Please note that all values here are machine-learned estimates of the indicated method's results, not actual calculations or measurements. Some random noise has been added.

We report the surrogate HSE06 binding energy Eb for neutral pair from neutral constituents (> 0 is attractive) for Ta on Ge's site next to interstitial Ag in diamond-cubic Ge (Fd-3m) as about 0.84 eV.
This section concerns a complex of substitutional gold and substitutional indium in Si (silicon), whose binding energy (neutral defects, positive = bound) in surrogate HSE06 is 0.8 eV.
Surrogate HSE06 puts the total cluster binding energy for a vacancy with one Te and three Se on neighbouring lattice sites in germanium (remark: all defects neutral) at 9.0 eV.
Applied to a defect pair of a La substitutional on Ge and a vanadium substitutional on Ge in zincblende SiGe (F-43m, #216, ordered alloy), surrogate HSE06 gives the binding energy (positive if they attract) (between neutral defects) as about 2.28 eV.
For the binding energy Eb for neutral defects (> 0 is attractive) for a vacancy on the Si sublattice paired with a Nb dopant on a Ge site (V_{Si}–Nb_{Ge}) in zinc blende Si₀.₅Ge₀.₅ (alloy in an ordered configuration), the surrogate HSE06 value is 3.1 eV.
Modelling a monovacancy with one Sn and two Ga substituted in its first shell in Si with surrogate HSE06, one finds that the total complex binding energy (summed formation energies of the neutral constituents minus that of the neutral cluster) is 4.0 eV.
What does surrogate HSE06 give for the pair binding energy for neutral pair from neutral constituents (positive if bound) of substitutional Sc on the Si site next to substitutional Na on the Ge site in zinc-blende SiGe (No. 216, atomically ordered alloy)? about 2.87 eV.
In the case of Si on Ge's site next to interstitial Pt in diamond-cubic Ge (Fd-3m), the association energy (energy released on pairing) for neutral defects from surrogate HSE06 is 0.2 eV.
We consider Si-site Ga adjacent to a Zr interstitial in zinc blende SiGe (ordered mixed crystal), for which the surrogate HSE06 binding energy E_b for neutral pair from neutral constituents (energy released on pairing) is 1.50 eV.
Within the surrogate HSE06 approximation, the binding energy (positive if they attract) (between neutral defects) for the Co_i-Ti_i associate in Ge takes the value 1.17 eV.
When a single C interstitial added to the vacancy-dopant cluster Te4V in diamond-cubic Ge is treated with surrogate HSE06, the interstitial trapping energy (energy before capture minus energy after, neutral charge states throughout) is 0.4 eV.
For a H–Ca defect pair (H_i–Ca_Si) in Si-I, the surrogate HSE06 binding energy for neutral defects (isolated defects minus complex) is 2.2 eV.
Note that the surrogate HSE06 binding energy E$_{b}$ for neutral pair from neutral constituents (isolated defects minus complex) for the ($\mathrm{C_{i}}$–$\mathrm{Cr_{i}}$) defect complex in silicon is 1.5 eV.
